Predictions of a model fitted to DFT for known or invented materials (not first-principles results)

With ML-r2SCAN meta-GGA, we obtain for CdNO₃Cl (#62) (at 300 K) an isotopically pure lattice thermal conductivity of 1.0 W/(m K).